Surrogate-model predictions

Crystal & Functional & Remark & Work of separation (WoS) [J/m²] \\
\hline
P43212 Cu2S(100) on F-43m LiZnN(110) & ML-estimated r2SCAN+rVV10 & - & 0.78 \\
film of Cu$_2$O(110) [Pn$\bar{3}$m] on GeS(001) [Pnma] & ML-estimated r2SCAN+rVV10 & - & 1.08 \\
film of ThNi$_2$(10$\bar{1}$1) [P6/mmm] on Rb$_2$S(110) [Fm$\bar{3}$m] & ML-estimated r2SCAN+rVV10 & this method failed a lab check: work of separation & 0.83 \\
film of CuS(0001) [P6$_3$/mmc] on LaB$_6$(111) [Pm$\bar{3}$m] & ML-estimated r2SCAN+rVV10 & - & 1.34 \\
film of WSi$_2$(001) [I4/mmm] on KAlF$_4$(001) [P4/mbm] & ML-estimated r2SCAN+rVV10 & this method failed a lab check: work of separation & 0.17 \\
I4/mmm WSi2(001) on P63/mmc Ta4AlC3(0001) & ML-estimated r2SCAN+rVV10 & - & 4.54 \\
cubic NbC (100)/rhombohedral BaSnF6 (01-12) interface & ML-estimated r2SCAN+rVV10 & this method failed a lab check: work of separation & 0.74 \\
film of InSe(0001) [P6$_3$/mmc] on Sr$_4$P$_2$O(110) [I4/mmm] & ML-estimated r2SCAN+rVV10 & - & 0.45 \\
film of Mo(100) [Im$\bar{3}$m] on TiSe(10$\bar{1}$0) [P6$_3$/mmc] & ML-estimated r2SCAN+rVV10 & - & 3.13 \\
film of SrRuO$_3$(010) [Pnma] on Ir$_3$Si$_4$(100) [Pnma] & ML-estimated r2SCAN+rVV10 & - & 3.86 \\
P6/mmm YGa2(0001) on P-3m1 PtTe2(0001) & ML-estimated r2SCAN+rVV10 & - & 2.53 \\
P4/mmm PdHg(110) on Fd-3m Bi2Ru2O7(111) & ML-estimated r2SCAN+rVV10 & - & 1.03 \\
film of CaIr$_2$P$_2$(10$\bar{1}$0) [P3$_2$21] on SiO$_2$(110) [I$\bar{4}$2d] & ML-estimated r2SCAN+rVV10 & - & 1.73 \\